# Properties predicted by machine learning for possibly hypothetical materials

ML-r2SCAN meta-GGA run on BaO4W (I41/a, #88), neutral W vacancy (V_W), tungsten-rich environment finished: formation enthalpy = 13.07 eV
ML-r2SCAN meta-GGA run on NiPt2Th3 (Cmcm, #63), neutral Ni vacancy (V_Ni), nickel-rich environment finished: formation enthalpy = 1.63 eV
ML-r2SCAN meta-GGA run on AsEr (P-6m2, #187), neutral As vacancy (V_As), arsenic-rich environment finished: formation enthalpy = 3.61 eV
ML-r2SCAN meta-GGA run on SrGa2Sn3 (Pmc21), neutral Sr vacancy, Sr-rich finished: formation enthalpy = 2.68 eV
ML-r2SCAN meta-GGA run on Ag3Au9Cr4 (Pm-3m, #221), neutral Au vacancy (V_Au), gold-rich environment finished: formation enthalpy = 0.93 eV
ML-r²SCAN+rVV10 run on Be2Ge3As2Te (P-4m2), neutral Ge vacancy, Ge-rich finished: formation enthalpy = 2.29 eV
ML-r²SCAN+rVV10 run on Ba2ZnP2 (Ibam), neutral Ba vacancy, Ba-rich finished: formation enthalpy = 4.13 eV
ML-r2SCAN meta-GGA run on CaFe2O4-type O4SrY2, neutral Sr vacancy (V_Sr), strontium-rich environment finished: formation enthalpy = 8.51 eV
ML-r2SCAN meta-GGA run on Al12O17 (R3m, #160), neutral O vacancy (V_O), oxygen-rich environment finished: formation enthalpy = 6.14 eV
ML-r2SCAN meta-GGA run on Mg2TaN2 (R-3m), neutral N vacancy, N-rich finished: formation enthalpy = 3.42 eV
ML-r2SCAN meta-GGA run on CrO3 (Ama2, #40), neutral O vacancy (V_O), oxygen-rich environment finished: formation enthalpy = 1.59 eV
ML-r²SCAN+rVV10 run on Ni2Se3 (R-3m, #166), neutral Ni vacancy (V_Ni), nickel-rich environment finished: formation enthalpy = 1.79 eV
ML-r²SCAN+rVV10 run on AlAsP (R-3m), neutral P vacancy, P-rich finished: formation enthalpy = 3.51 eV
ML-r2SCAN meta-GGA run on AlLa3O7Ti (P63, #173), neutral Ti vacancy (V_Ti), titanium-rich environment finished: formation enthalpy = 1.09 eV
ML-r²SCAN+rVV10 run on Bi2CaZn (I4/mmm, #139), neutral Zn vacancy (V_Zn), zinc-rich environment finished: formation enthalpy = 0.18 eV
ML-r2SCAN meta-GGA run on CNSn2 (P4/mmm, #123), neutral N vacancy (V_N), nitrogen-rich environment finished: formation enthalpy = 0.49 eV